Output of a DFT surrogate for real and hypothetical materials (not simulated directly).

We ran ML-r2SCAN + SOC on KGaSb2 (space group P42/mnm) and found that its r2SCAN E_g w/ SOC is 0.4 eV.
When rhombohedral Rb2Zr(ClO3)6 (space group R-3) is calculated with ML-r2SCAN + SOC, the r2SCAN E_g w/ SOC is 4.6 eV.
We ran ML-r2SCAN + SOC on triclinic C24H37AuCl4S10 (space group P-1) and found that its r2SCAN E_g w/ SOC is 0.7 eV.
When orthorhombic SrZn(AsO4)F (space group P212121) is calculated with ML-r2SCAN + SOC, the r2SCAN E_g w/ SOC is 3.8 eV.
We ran ML-r2SCAN + SOC on monoclinic K18Tl6Br4Cl5F15 (space group C2/m) and found that its r2SCAN E_g w/ SOC is 3.8 eV.
We ran ML-r2SCAN + SOC on trigonal ordered K0.5Li0.5TaSe2 (space group P-3m1) and found that its r2SCAN E_g w/ SOC is 0.8 eV.
When monoclinic Ra2ReO5(OH) (space group Cm) is calculated with ML-r2SCAN + SOC, the r2SCAN E_g w/ SOC is 2.7 eV.
We ran ML-r2SCAN + SOC on monoclinic KLiBaCl4 (space group P21/m) and found that its r2SCAN E_g w/ SOC is 5.7 eV.
We ran ML-r2SCAN + SOC on triclinic Bi6GaNb3O18 (space group P1) and found that its r2SCAN E_g w/ SOC is 2.8 eV.
We ran ML-r2SCAN + SOC on Ti3Co4Sb4 (space group I-42m) and found that its r2SCAN E_g w/ SOC is 0.9 eV.
When tetragonal Rb4AgBr5 (space group I4) is calculated with ML-r2SCAN + SOC, the r2SCAN E_g w/ SOC is 3.3 eV.
When cubic Li4In3Ge3O12(BH4) (space group P-43n) is calculated with ML-r2SCAN + SOC, the r2SCAN E_g w/ SOC is 3.6 eV.
When monoclinic CsAgZn2F6 (space group Cm) is calculated with ML-r2SCAN + SOC, the r2SCAN E_g w/ SOC is 2.9 eV.
We ran ML-r2SCAN + SOC on hexagonal CsScTe2Se2 (space group P63/mmc) and found that its r2SCAN E_g w/ SOC is 0.5 eV.
When triclinic ZnInGaS4 (space group P1) is calculated with ML-r2SCAN + SOC, the r2SCAN E_g w/ SOC is 2.4 eV.
We ran ML-r2SCAN + SOC on orthorhombic Ca2ZnBiSb (space group Cmc21) and found that its r2SCAN E_g w/ SOC is 0.1 eV.
We ran ML-r2SCAN + SOC on rhombohedral Y2Sc4Te3Se6 (space group R3c) and found that its r2SCAN E_g w/ SOC is 1.0 eV.
When triclinic Li3BP2O8 (space group P1) is calculated with ML-r2SCAN + SOC, the r2SCAN E_g w/ SOC is 7.1 eV.
We ran ML-r2SCAN + SOC on triclinic C6H11As7O4 (space group P-1) and found that its r2SCAN E_g w/ SOC is 2.9 eV.
When RaAs2S4 (space group P1) is calculated with ML-r2SCAN + SOC, the r2SCAN E_g w/ SOC is 1.8 eV.
We ran ML-r2SCAN + SOC on GdY3(BO3)4 (space group R32) and found that its r2SCAN E_g w/ SOC is 4.5 eV.
When tetragonal Cs2PuBr4Cl2 (space group I4/mmm) is calculated with ML-r2SCAN + SOC, the r2SCAN E_g w/ SOC is 1.1 eV.
We ran ML-r2SCAN + SOC on orthorhombic BaLaAuSe2S (space group Cmcm) and found that its r2SCAN E_g w/ SOC is 1.7 eV.
When cubic ordered Cs0.5Na1.5O (space group Pn-3m) is calculated with ML-r2SCAN + SOC, the r2SCAN E_g w/ SOC is 2.8 eV.
When rhombohedral Mg2Ga3CrS8 (space group R-3m) is calculated with ML-r2SCAN + SOC, the r2SCAN E_g w/ SOC is 1.8 eV.
We ran ML-r2SCAN + SOC on cubic Mg3SbBr3 (space group Pm-3m) and found that its r2SCAN E_g w/ SOC is 2.0 eV.
We ran ML-r2SCAN + SOC on monoclinic Na2K3TlCl6 (space group C2/m) and found that its r2SCAN E_g w/ SOC is 4.1 eV.
We ran ML-r2SCAN + SOC on orthorhombic Y2CdGeO6 (space group Pbcn) and found that its r2SCAN E_g w/ SOC is 3.2 eV.
We ran ML-r2SCAN + SOC on monoclinic Cs2KLuF6 (space group P21) and found that its r2SCAN E_g w/ SOC is 6.6 eV.
When hexagonal Pb5As3O9I (space group P63/m) is calculated with ML-r2SCAN + SOC, the r2SCAN E_g w/ SOC is 2.6 eV.
We ran ML-r2SCAN + SOC on Ca3La2UN6 (space group C2/m) and found that its r2SCAN E_g w/ SOC is 1.3 eV.
We ran ML-r2SCAN + SOC on SrCaTiO4 (space group I4mm) and found that its r2SCAN E_g w/ SOC is 2.4 eV.